# Predictions of a model fitted to DFT (not calculations)

Crystal, Space group, Case, Functional, Remark, Result
Nb3Te contact on Si(111), -, -, ML-r2SCAN with HSE06 band edges, this method failed a lab check, φBn 0.38 eV
Cu(111) [Fm-3m]/NbRh3(111) [Pm-3m] stack, -, -, ML-r2SCAN+rVV10, this method failed a lab check, work of separation W_sep 4.12 J m⁻²
GeF2(100) [P212121]/BeSiN2(010) [Pna21] heterojunction, -, -, ML-r2SCAN+rVV10 with HSE06 band edges, -, band offset VBM(film) − VBM(substrate) 0.42 eV
CaAu2GaP, P4/nmm, (111) surface, ML-DFT-r2SCAN, -, WF 4.18 eV